# Learned estimates of DFT results for materials that may not exist (not simulated directly)

ML-r2SCAN run on Mg-Ag-Sc compound Mg4Ag2Sc in R-3m, no. 166 finished: ΔH_f = -0.12 eV per atom
ML-r2SCAN run on Ca-La-In-Cu compound CaLa3In20Cu4 in P4bm, no. 100 finished: ΔH_f = -0.33 eV per atom
ML-r2SCAN+rVV10 run on KPrS2 (potassium praseodymium sulfide) in R-3m, no. 166 finished: ΔH_f = -2.16 eV per atom
ML-r2SCAN run on Y-Rh-Zn compound Y2RhZn2 in C2/c, no. 15 finished: ΔH_f = -0.57 eV per atom